Values estimated by a neural network for known or invented materials

Calculations on amorphous LaBaGeZrO$_x$ (La:Ba:Ge:Zr = 64:14:13:9) with ML-r2SCAN+rVV10 (remark: a learned potential made the glass) yield a formation energy of -3.39 eV/atom.
Calculations on amorphous In-Sn-Ga-O (cation ratio In:Sn:Ga = 41:37:22) with ML-r2SCAN+rVV10 (remark: a learned potential made the glass) yield a formation energy of -1.82 eV/atom.
With ML-DFT-r2SCAN, we obtain for amorphous Ni–P (21 at.% Ni and 79 at.% P) (remark: a learned potential made the glass) a formation energy of -0.06 eV/atom.
Calculations on amorphous SiBLiO$_x$ (Si:B:Li = 46:43:11) with ML-r2SCAN+rVV10 (remark: a learned potential made the glass) yield a formation energy of -2.75 eV/atom.
With ML-r2SCAN+rVV10, we obtain for amorphous NbZrHfSrO$_x$ (Nb:Zr:Hf:Sr = 30:27:25:18) (remark: a learned potential made the glass) a formation energy of -3.39 eV/atom.
With ML-r2SCAN+rVV10, we obtain for amorphous SnInWZrO$_x$ (Sn:In:W:Zr = 40:38:15:7) (remark: a learned potential made the glass) a formation energy of -1.99 eV/atom.
With ML-r2SCAN+rVV10, we obtain for amorphous AlSiTaO$_x$ (Al:Si:Ta = 74:21:5) (remark: a learned potential made the glass) a formation energy of -3.14 eV/atom.
Calculations on amorphous W–Si–Se (41 at.% W, 17 at.% Si and 42 at.% Se) with ML-r2SCAN+rVV10 (remark: a learned potential made the glass) yield a formation energy of -0.19 eV/atom.
With ML-r2SCAN+rVV10, we obtain for amorphous Sb30As12Ge15Te43 (remark: a learned potential made the glass) a formation energy of 0.06 eV/atom.
Calculations on amorphous Zn42In33Ag15Ga10 oxide with ML-r2SCAN+rVV10 (remark: a learned potential made the glass) yield a formation energy of -1.57 eV/atom.
With ML-r2SCAN+rVV10, we obtain for amorphous Ge–As–Te (43 at.% Ge, 26 at.% As and 31 at.% Te) (remark: a learned potential made the glass) a formation energy of 0.10 eV/atom.
Calculations on amorphous Co–Fe–Hf (39 at.% Co, 35 at.% Fe and 26 at.% Hf) with ML-DFT-r2SCAN (remark: a learned potential made the glass) yield a formation energy of -0.06 eV/atom.
With ML-r2SCAN+rVV10, we obtain for amorphous AlTaO$_x$ (Al:Ta = 62:38) (remark: a learned potential made the glass) a formation energy of -3.12 eV/atom.
With ML-r2SCAN+rVV10, we obtain for amorphous Hf46Zn23W20Ta11 oxide (remark: a learned potential made the glass) a formation energy of -2.91 eV/atom.
With ML-r2SCAN+rVV10, we obtain for amorphous Al-Y-W-O-N (cation ratio Al:Y:W = 46:30:24, N/(N+O) = 0.5) (remark: a learned potential made the glass) a formation energy of -2.24 eV/atom.
Calculations on amorphous B66Al34 oxynitride with 23% N with ML-r2SCAN+rVV10 (remark: a learned potential made the glass) yield a formation energy of -2.30 eV/atom.
Calculations on amorphous Ge–As–Te (59 at.% Ge, 16 at.% As and 25 at.% Te) with ML-r2SCAN+rVV10 (remark: a learned potential made the glass) yield a formation energy of 0.12 eV/atom.
Calculations on amorphous Ge64Zn21B15 oxide with ML-r2SCAN+rVV10 (remark: a learned potential made the glass) yield a formation energy of -1.80 eV/atom.
Calculations on amorphous La–Fe (92 at.% La and 8 at.% Fe, mass density 2.226 g cm⁻³) with ML-r2SCAN+rVV10 (remark: a learned potential made the glass) yield a formation energy of 0.13 eV/atom.
Calculations on amorphous hafnium zirconium tantalum oxide (Zr/(Hf+Zr+Ta) = 0.14, Ta/(Hf+Zr+Ta) = 0.1) with ML-r2SCAN+rVV10 (remark: a learned potential made the glass) yield a formation energy of -3.65 eV/atom.
Calculations on amorphous Sr–Ge–N–H (24 at.% Sr, 22 at.% Ge, 24 at.% N and 30 at.% H, mass density 2.296 g cm⁻³) with ML-r2SCAN+rVV10 (remark: a learned potential made the glass) yield a formation energy of -0.66 eV/atom.
With ML-r2SCAN+rVV10, we obtain for amorphous germanium zirconium oxide (Ge$_{0.66}$Zr$_{0.34}$O$_2$) (remark: a learned potential made the glass) a formation energy of -2.35 eV/atom.
Calculations on amorphous silicon zirconium oxide (Si$_{0.65}$Zr$_{0.35}$O$_2$) with ML-r2SCAN+rVV10 (remark: a learned potential made the glass) yield a formation energy of -3.17 eV/atom.
With ML-r2SCAN+rVV10, we obtain for amorphous Hf56Zr19Bi17Mo8 oxide (remark: a learned potential made the glass) a formation energy of -3.24 eV/atom.
Calculations on amorphous Ti65Y18Cr17 with ML-DFT-r2SCAN (remark: a learned potential made the glass) yield a formation energy of 0.22 eV/atom.
With ML-r2SCAN+rVV10, we obtain for amorphous LaSiO$_x$ (La:Si = 52:48) (remark: a learned potential made the glass) a formation energy of -3.46 eV/atom.
With ML-r2SCAN+rVV10, we obtain for amorphous SiGeBiTeO$_x$ (Si:Ge:Bi:Te = 37:33:16:14) (remark: a learned potential made the glass) a formation energy of -2.05 eV/atom.
With ML-DFT-r2SCAN, we obtain for amorphous Al–Si–B (4 at.% Al, 72 at.% Si and 24 at.% B) (remark: a learned potential made the glass) a formation energy of 0.24 eV/atom.
With ML-DFT-r2SCAN, we obtain for amorphous W–La–Al (68 at.% W, 16 at.% La and 16 at.% Al) (remark: a learned potential made the glass) a formation energy of 0.34 eV/atom.
With ML-r2SCAN+rVV10, we obtain for amorphous lutetium indium oxide (Lu$_{0.79}$In$_{0.21}$O$_{1.5}$) (remark: a learned potential made the glass) a formation energy of -3.27 eV/atom.
Calculations on amorphous aluminum magnesium oxide (Mg/(Al+Mg) = 0.19) with ML-r2SCAN+rVV10 (remark: a learned potential made the glass) yield a formation energy of -3.18 eV/atom.
Calculations on amorphous ZrAlGeHfO$_x$ (Zr:Al:Ge:Hf = 34:28:24:14) with ML-r2SCAN+rVV10 (remark: a learned potential made the glass) yield a formation energy of -3.07 eV/atom.